Q: What does ML-r²SCAN+rVV10 give for MoB (112) (α-MoB structure) covered by Pd (001) (remark: this method failed a lab check)?
A: The W$_{sep}$ is 4.28 J/m².

Q: What does ML-r²SCAN+rVV10 give for VN (110) (rock salt structure) covered by Mg (0001) (remark: this method failed a lab check)?
A: The W$_{sep}$ is 2.46 J/m².

Q: What does ML-r²SCAN+rVV10 give for MgTiO$_3$ (0001) (ilmenite structure) covered by Fe (110) (remark: this method failed a lab check)?
A: The W$_{sep}$ is 1.16 J/m².

Task: estimate the ML-r²SCAN+rVV10 result for Au(111) on MgSiN2(100) (β-NaFeO2 structure) (remark: this method failed a lab check).
Answer: W$_{sep}$ 1.55 J/m²

Q: What does ML-r²SCAN+rVV10 give for Na(110) on Li2SiO3(100) (lithium metasilicate structure) (remark: this method failed a lab check)?
A: The W$_{sep}$ is 0.26 J/m².

Q: What does ML-r²SCAN+rVV10 give for C (111) (diamond structure) covered by Os (0001) (remark: this method failed a lab check)?
A: The W$_{sep}$ is 2.65 J/m².

Q: What does ML-r²SCAN+rVV10 give for GaPO$_4$ (01−12) (berlinite structure) covered by Cr (110) (remark: this method failed a lab check)?
A: The W$_{sep}$ is 2.05 J/m².

Task: estimate the ML-r²SCAN+rVV10 result for NiAl(110) on MgGa2O4(001) (spinel structure) (remark: this method failed a lab check).
Answer: W$_{sep}$ 0.86 J/m²